Estimates, from a fitted model

For each compound: ML-estimated point of fusion [K]; ML-estimated heat of formation [eV/atom]; ML-estimated total thermal conductivity [W/(cm K)]; ML-estimated tensile modulus [GPa]; ML-estimated average volume per atom [Å³]
EuCdSiSe4, 1200 -1.2 0.0108 48.4 27
TiRh2Sn, 2000 -0.78 0.061 209 15.3
Ba2Pt3Si5, 1800 -0.8 0.124 139 19.8
BaMnN2Na2O8, 870 -1.5 0.0152 52 12.8
EuAg5BiF11, 880 -2.1 0.0058 41.8 15.1
Sc57Fe13, 1400 -0.13 0.068 84 21
CdTeSO6, 990 -1.4 0.0134 56 14.0
CaHfBr2I4, 930 -1.5 0.0074 19.8 37